Estimates for ideal, clean interfaces

formula & theory & remark & ideal work of separation [J/m²] \\
\hline
W₂C(101) [Pbcn]/ZnAl₂S₄(111) [Fd3̄m] junction & ML-estimated r²SCAN+rVV10 & this method failed a lab check: work of separation & 2.38 \\
RbErS₂(101̄4) [R3̄m]/NaBr(110) [Fm3̄m] junction & ML-estimated r²SCAN+rVV10 & - & 0.45 \\
CaHCl(001) [P4/nmm]/LaSeF(101̄0) [P6₃/mmc] junction & ML-estimated r²SCAN+rVV10 & - & 0.35 \\
LiNbO₃(112̄0)/Ti(0001) interface & ML-estimated r²SCAN+rVV10 & this method failed a lab check: a work of adhesion's change between two substrates & 3.55 \\
Na₂HgO₂(001) [I4/mmm]/Si(100) [Fd3̄m] junction & ML-estimated r²SCAN+rVV10 & - & 0.85 \\
ThTe(111) [Pm3̄m]/NbSi₂(101̄0) [P6₂22] junction & ML-estimated r²SCAN+rVV10 & - & 2.97 \\
HfRu(110) [Pm3̄m]/LaRh₂(110) [Fd3̄m] junction & ML-estimated r²SCAN+rVV10 & - & 3.76 \\
Zr₂Ni(211) [I4/mcm]/Al(110) [Fm3̄m] junction & ML-estimated r²SCAN+rVV10 & - & 3.51 \\
Li₂Te(110) [Fm3̄m]/YPtSb(110) [F4̄3m] junction & ML-estimated r²SCAN+rVV10 & - & 1.11 \\
N-ended tungsten carbide-structured TaN(0001)/Mo(110) interface & ML-estimated r²SCAN+rVV10 & this method has passed no lab check, and failed one on pairs that react & 5.69 \\
P6/mmm HfB2(10-11) on P63/mmc Tl(0001) & ML-estimated r²SCAN+rVV10 & - & 1.56 \\
Ta₂B(101)/Ce(111) interface & ML-estimated r²SCAN+rVV10 & this method has passed no lab check, and failed one on pairs that react & 3.58 \\